Machine-learning estimates, not calculations

estimated DFT-HSE06 predicts that the vacancy-Cu pair (Va_F–Cuᵢ) in α-CaF₂ (remark: shallow levels aren't counted) has a (2+/+) charge transition level above the VBM of 6.38 eV.

ML-predicted DFT-HSE06 predicts that Mg on Si's site next to interstitial Cl in diamond cubic Si [Fd-3m] (remark: shallow levels aren't counted) has a (+/0) charge transition level above the VBM of 0.35 eV.

ML-predicted DFT-HSE06 predicts that the N-Ni pair (N_C–Niᵢ) in diamond (C) (remark: shallow levels aren't counted) has a (0/-) charge transition level above the VBM of 4.32 eV.

ML-DFT-HSE06 gives the Be-La pair (Be_In–La_In) in c-In₂O₃ (remark: shallow levels aren't counted) a (+/0) charge transition level above the VBM of 1.04 eV.

ML-estimated DFT-HSE06 gives the Al-Mn pair (Al_Ga–Mnᵢ) in GaAs (remark: shallow levels aren't counted) a (2+/+) charge transition level above the VBM of 0.32 eV.

surrogate DFT-HSE06 predicts that the As-vacancy pair (As_O–Va_O) in β-Ga₂O₃ [C2/m, no. 12] (remark: shallow levels aren't counted) has a (7+/5+) charge transition level above the VBM of 0.45 eV.

surrogate DFT-HSE06 predicts that the Au-Cl pair (Au_C–Cl_C) in β-SiC (remark: shallow levels aren't counted) has a (3+/2+) charge transition level above the VBM of 0.21 eV.

ML-predicted DFT-HSE06 gives the In-Cr pair (In_Zn–Crᵢ) in ZnO (remark: shallow levels aren't counted) a (2+/+) charge transition level above the VBM of 1.73 eV.

ML-predicted DFT-HSE06 gives the Fe-vacancy pair (Fe_B–Va_B) in BN [F4̄3m, no. 216] (remark: shallow levels aren't counted) a (0/-) charge transition level above the VBM of 1.96 eV.

ML-estimated DFT-HSE06 gives the Y-vacancy pair (Y_Hf–Va_Zr) in HfZrO₄ [Pc, no. 7] (compositionally ordered alloy) (remark: shallow levels aren't counted) a (3-/5-) charge transition level above the VBM of 2.19 eV.

ML-DFT-HSE06 gives the La-Y pair (La_Ga–Y_In) in InGaZnO₄ [P2/m, no. 10] (compositionally ordered alloy) (remark: shallow levels aren't counted) a (+/0) charge transition level above the VBM of 0.32 eV.

ML-predicted DFT-HSE06 gives the Mg-Ti pair (Mg_W–Ti_W) in 2H-WSe₂ (remark: shallow levels aren't counted) a (0/-) charge transition level above the VBM of 0.17 eV.